Compound & Space group & Method & Cohesive energy of the solid [eV atom⁻¹] \\
\hline
MnPt$_8$Cu$_2$ & C2/m, no. 12 & ML-r2SCAN & 5.39 \\
Hf$_2$Cu$_2$P$_3$ & C2/m, no. 12 & ML-r2SCAN & 5.24 \\
Ni7OsPt24 & Pm-3m & ML-r2SCAN & 5.57 \\
tantalum monofluoride (TaF) & P4/nmm, no. 129 & ML-r2SCAN+rVV10 & 6.76 \\